# Learned estimates of DFT results for real and hypothetical materials (not simulated directly)

[ML-HSE06+SOC] In0.875Ga0.125As0.8125P0.1875/InSb heterostructure, strained to GaAs0.125Sb0.875 (001) (remark: this method failed a lab check): ΔE_c (InSb relative to In0.875Ga0.125As0.8125P0.1875) = 0.65 eV